Estimated by a model fitted to DFT

1. Fd-3m YRh2(110) on I4/m Hf5Te4(110): surrogate r2SCAN+rVV10 work of separation per unit area 2.3 J/m²
2. cubic LaZn(111)/bcc Nb(110) interface: surrogate r2SCAN+rVV10 work of separation per unit area 2.6 J/m²
3. trirutile ZnSb2O6(100)/hexagonal BaNiO3(11-20) interface: surrogate r2SCAN+rVV10 work of separation per unit area 1 J/m²
4. Ir(111) coating on Al-terminated Ti2AlN(0001): surrogate r2SCAN+rVV10 (remark: this method has passed no lab check, and failed one on pairs that react) interface separation energy 4.8 J/m²
5. Au(001) on AlN(11−20) (wurtzite structure): surrogate r2SCAN+rVV10 (remark: this method failed its lab check) interface separation energy 1.5 J/m²
6. hexagonal HfB2(10-11)/fcc Rh(100) interface: surrogate r2SCAN+rVV10 work of separation per unit area 5 J/m²
7. Ru(0001) coating on IrO2(101): surrogate r2SCAN+rVV10 (remark: this method has passed no lab check, and failed one on pairs that react) interface separation energy 3.5 J/m²
8. TaN(10-10) [P-62m]/orthorhombic CrB(021) interface: surrogate r2SCAN+rVV10 work of separation per unit area 5.3 J/m²
9. orthorhombic ZrPtGe(100)/tetragonal ThOS(001) interface: surrogate r2SCAN+rVV10 (remark: this method failed a lab check: work of separation) work of separation per unit area 1.9 J/m²
10. Pm-3m NbO(100) on Pm-3m FeCo(110): surrogate r2SCAN+rVV10 work of separation per unit area 4.2 J/m²
11. hexagonal AuSn(0001)/orthorhombic BaGeO3(001) interface: surrogate r2SCAN+rVV10 (remark: this method failed a lab check: work of separation) work of separation per unit area 0.5 J/m²
12. Fm-3m Tl2PtCl6(100) on P4/nmm LiOH(001): surrogate r2SCAN+rVV10 work of separation per unit area 0.2 J/m²
13. B2 VTc(110)/tetragonal MgH2(110) interface: surrogate r2SCAN+rVV10 (remark: this method failed a lab check: work of separation) work of separation per unit area 2.2 J/m²
14. trigonal HfS2(0001)/orthorhombic Sr2PdO3(001) interface: surrogate r2SCAN+rVV10 work of separation per unit area 0.6 J/m²
15. rhombohedral RbDyO2(0001)/rhombohedral CaPtF6(01-12) interface: surrogate r2SCAN+rVV10 work of separation per unit area 1 J/m²
16. hexagonal Ho(10-11)/cubic YSb(100) interface: surrogate r2SCAN+rVV10 work of separation per unit area 1.7 J/m²
17. hexagonal Hf5Al3N(10-11)/orthorhombic InSbS3(001) interface: surrogate r2SCAN+rVV10 (remark: this method failed a lab check: work of separation) work of separation per unit area 2.6 J/m²
18. R-3m Sb(0001) on P63/mmc C(0001): surrogate r2SCAN+rVV10 work of separation per unit area 0.2 J/m²
19. F-43m InSb(111)A on R-3m RbDyO2(0001): surrogate r2SCAN+rVV10 work of separation per unit area 0.3 J/m²
20. monoclinic TaSe3(001)/C15 MgCu2(110) interface: surrogate r2SCAN+rVV10 work of separation per unit area 1.6 J/m²
21. tetragonal Ba2CaWO6(112)/zinc-blende BeTe(110) interface: surrogate r2SCAN+rVV10 work of separation per unit area 1.2 J/m²
22. hexagonal Be(0001)/cubic TaIr3(100) interface: surrogate r2SCAN+rVV10 work of separation per unit area 5.2 J/m²
23. hexagonal Ti2InN(0001)/cubic La(111) interface: surrogate r2SCAN+rVV10 work of separation per unit area 2.8 J/m²
24. Zn(0001) coating on VSi2(11−21): surrogate r2SCAN+rVV10 (remark: this method has passed no lab check, and failed one on pairs that react) interface separation energy 1.8 J/m²